HfN(110) with an Y(0001) overlayer
functional: ML-r2SCAN+rVV10
remark: this method failed a lab check
work of separation: 3.60 J/m²

Si covered by amorphous Sc₀.₈Zr₀.₂O₁.₆
functional: ML-r2SCAN with hybrid band edges
remark: a learned potential made the glass; this method failed a lab check
electron barrier: 1.47 eV

glassy silver-tellurium-selenium (36 at.% Ag, 28 at.% Te and 36 at.% Se)
functional: ML-r2SCAN+rVV10
remark: a learned potential made the glass
density: 6.73 g/cm³

BaGe(PO4)2 (space group C2/m), F on O's site, in the growth that favours it most
functional: ML-r2SCAN with HSE06 band edges
remark: further charges may be stable
formation energy with Fermi level in mid gap: 0.77 eV